Estimates, from a fitted model

For each compound: ML-estimated T_m [kelvin]; ML-estimated hardness [GPa]; ML-estimated thermal conductivity [W/(m K)]; ML-estimated highest phonon frequency [cm⁻¹]; ML-estimated coefficient of thermal expansion [10⁻⁶/K]
CoMn (Pm-3m): 1769 4.21 58 256 9.7
Tm<sub>3</sub>Tl: 1622 1.27 10 136 13.5
ZrBa<sub>2</sub>: 1006 0.78 4.3 129 16.4
Rb<sub>2</sub>SnP<sub>2</sub>O<sub>6</sub>: 928 3.11 1.5 1082 21.9
NdP<sub>6</sub>: 1239 5.5 3.5 511 9.5
Na<sub>3</sub>ErMgCl<sub>8</sub>: 828 0.92 0.9 321 29.8
In2Co3Se2: 1150 4.25 2.2 295 13.9
La<sub>57</sub>Rh<sub>13</sub>: 1016 1.31 0.77 142 12.2
C<sub>3</sub>H<sub>5</sub>F<sub>2</sub>OCl: 256 0.95 1.4 3237 32.3
rubidium calcium trichloride (RbCaCl<sub>3</sub>): 1032 0.436 1.6 264 29.8
Bi<sub>2</sub>Rh<sub>3</sub>OSe: 1213 3.37 4.6 412 12.8
LaAgTeSe: 1462 1.47 0.8 168 13.5
Tl<sub>4</sub>Ni<sub>3</sub>Cl<sub>10</sub>: 813 0.83 0.77 309 24.7
terbium pentaphosphide (TbP<sub>5</sub>): 1330 5.8 4.5 495 9.0
YSb0.4P0.6: 2393 5.4 6.3 284 10.2
Ni<sub>3</sub>Cr<sub>2</sub>Se<sub>2</sub>: 1249 3.89 2.3 292 14.6
RbYCl<sub>4</sub>: 960 0.63 1.1 274 26.5
RbCsZrCl<sub>6</sub>: 990 0.86 0.64 338 34.5
Ir<sub>0.16</sub>Pb<sub>0.84</sub>: 706 0.95 10 130 19.5
HoAgSe<sub>2</sub>: 1427 1.48 0.9 188 12.5
NO(PO<sub>4</sub>): 503 2.31 4.3 1967 20.8
Li<sub>2</sub>BiSICl<sub>2</sub>: 752 0.82 0.53 400 26.4
AuNi<sub>2</sub>: 1427 2.26 65 252 13.8
Mn24Tm5: 1466 4.81 5.2 282 18.0